compound, space group, system, functional, E_form [eV]
Be4ZnPoSb2Te7, Cmmm, "neutral Te vacancy, Te-rich", ML-r2SCAN+rVV10, 2.6
Pd3Cu2As, P3, "neutral Pd vacancy, Pd-rich", ML-r2SCAN meta-GGA, 0.9
tetragonal Tl₆Cd₁₁O₃, I4/mcm, "Vac_Tl (q = 0), Tl-rich", ML-r2SCAN meta-GGA, 0.5
orthorhombic ordered CrSb₀.₅P₀.₅, Pmn2₁, "Vac_Sb (q = 0), Sb-rich", ML-r2SCAN meta-GGA, 1.8
Al10Fe15Se16S24, P4332, "neutral S vacancy, S-rich", ML-r2SCAN meta-GGA, 1.9
tetragonal ErCsO₂, I4̄2d, "Vac_Cs (q = 0), Cs-rich", ML-r2SCAN meta-GGA, 4.3
orthorhombic MnFeB₄, Pbam, "Vac_B (q = 0), B-rich", ML-r2SCAN meta-GGA, 0.9
monoclinic Mn₂O₅W, P2₁/c, "Vac_Mn (q = 0), Mn-rich", ML-r2SCAN+U, 3.7
rhombohedral NbTaLi₂O₆, R3, "Vac_Ta (q = 0), Ta-rich", ML-r2SCAN meta-GGA, 15.3
Ni3(VO4)2, Pna21, "neutral Ni vacancy, Ni-rich", ML-r2SCAN+U, 4.5
monoclinic Sc₅As₃Se₃, Cm, "Vac_Se (q = 0), Se-rich", ML-r2SCAN meta-GGA, 4.0
cubic BiTlTi₆, Pm3̄, "Vac_Tl (q = 0), Tl-rich", ML-r2SCAN meta-GGA, 3.3
orthorhombic GaSr₂Na₃As₂Te₂, Ibam, "Vac_Te (q = 0), Te-rich", ML-r2SCAN+rVV10, 4.2
tetragonal Pb₂SrBaO₆, P4/mmm, "Vac_O (q = 0), O-rich", ML-r2SCAN meta-GGA, 1.4
tetragonal Zr₂YN₃, I4/mmm, "Vac_N (q = 0), N-rich", ML-r2SCAN meta-GGA, 3.7
triclinic Sc₃NiO₆, P1̄, "Vac_O (q = 0), O-rich", ML-r2SCAN meta-GGA, 2.2
monoclinic ordered Ga₀.₅Al₁.₅O₃, C2/m, "Vac_O (q = 0), O-rich", ML-r2SCAN meta-GGA, 5.5
Pt3Ag5, I4/m, "neutral Pt vacancy, Pt-rich", ML-r2SCAN meta-GGA, 0.8
tetragonal Ni₂La₂O₅, P4₂/m, "Vac_O (q = 0), O-rich", ML-r2SCAN+U, 4.2
monoclinic In₂GdO₄, Cm, "Vac_Gd (q = 0), Gd-rich", ML-r2SCAN meta-GGA, 8.8
Y4InS2, Cmcm, "neutral S vacancy, S-rich", ML-r2SCAN meta-GGA, 5.0
LaNb7O19, P-6c2, "neutral Nb vacancy, Nb-rich", ML-r2SCAN meta-GGA, 13.6
rhombohedral Cr₃FeZn₂O₈, R3̄m, "Vac_Cr (q = 0), Cr-rich", ML-r2SCAN meta-GGA, 6.5
rhombohedral Bi₃AsS₆, R3̄, "Vac_As (q = 0), As-rich", ML-r2SCAN+rVV10, 2.0